# Predictions of a model fitted to DFT for known or invented materials (not first-principles results)

the Al₀.₃₇₅Ga₀.₆₂₅As₀.₆₈₇₅P₀.₃₁₂₅/Al₀.₈₁₂₅Ga₀.₁₈₇₅As₀.₈₇₅P₀.₁₂₅ heterojunction, strained to GaAs (001) was studied in ML-HSE06 + SOC (remark: this method failed a lab check), where its Ec(Al₀.₈₁₂₅Ga₀.₁₈₇₅As₀.₈₇₅P₀.₁₂₅) - Ec(Al₀.₃₇₅Ga₀.₆₂₅As₀.₆₈₇₅P₀.₃₁₂₅) equals -0.14 eV.

the InₓGa₁₋ₓAs (x = 0.6875)/Al₀.₂₅Ga₀.₇₅As₀.₁₈₇₅P₀.₅₆₂₅Sb₀.₂₅ heterojunction, strained to AlAs (001) was studied in ML-HSE06 + SOC (remark: this method failed a lab check), where its Ec(Al₀.₂₅Ga₀.₇₅As₀.₁₈₇₅P₀.₅₆₂₅Sb₀.₂₅) - Ec(In₀.₆₈₇₅Ga₀.₃₁₂₅As) equals 0.83 eV.

Within ML-HSE06 + SOC, ZnO/Al0.4375Ga0.5625N on ZnO(10−10) (remark: this method failed a lab check) is found to have an Ec(Al₀.₄₃₇₅Ga₀.₅₆₂₅N) - Ec(ZnO) of 0.74 eV.

the InₓGa₁₋ₓAs (x = 0.5625)/AlₓGa₁₋ₓSb (x = 0.125) heterojunction, strained to AlAs₀.₃₁₂₅Sb₀.₆₈₇₅ (001) was studied in ML-HSE06 + SOC (remark: this method failed a lab check), where its Ec(Al₀.₁₂₅Ga₀.₈₇₅Sb) - Ec(In₀.₅₆₂₅Ga₀.₄₃₇₅As) equals 0.96 eV.

the Ge/Si₀.₄₀₆₂₅Ge₀.₅₆₂₅Sn₀.₀₃₁₂₅ heterojunction, strained to Si₀.₅Ge₀.₅ (001) was studied in ML-HSE06 + SOC (remark: this method failed a lab check), where its Ec(Si₀.₄₀₆₂₅Ge₀.₅₆₂₅Sn₀.₀₃₁₂₅) - Ec(Ge) equals -0.16 eV.

Within ML-HSE06 + SOC, the AlₓGa₁₋ₓAs (x = 0.875)/AlP heterojunction, strained to In₀.₆₂₅Ga₀.₃₇₅P (001) (remark: this method failed a lab check) is found to have an Ec(AlP) - Ec(Al₀.₈₇₅Ga₀.₁₂₅As) of -0.49 eV.

Within ML-HSE06 + SOC, the InₓGa₁₋ₓAs (x = 0.375)/In₀.₁₈₇₅Al₀.₁₈₇₅Ga₀.₆₂₅As heterojunction, strained to Al₀.₈₁₂₅Ga₀.₁₈₇₅As (001) (remark: this method failed a lab check) is found to have an Ec(In₀.₁₈₇₅Al₀.₁₈₇₅Ga₀.₆₂₅As) - Ec(In₀.₃₇₅Ga₀.₆₂₅As) of 0.33 eV.

Within ML-HSE06 + SOC, the ZnₓCd₁₋ₓSe (x = 0.3125)/MgS₁₋ₓSeₓ (x = 0.5625) heterojunction, strained to GaSb (001) (remark: this method failed a lab check) is found to have an Ec(MgS₀.₄₃₇₅Se₀.₅₆₂₅) - Ec(Zn₀.₃₁₂₅Cd₀.₆₈₇₅Se) of 1.17 eV.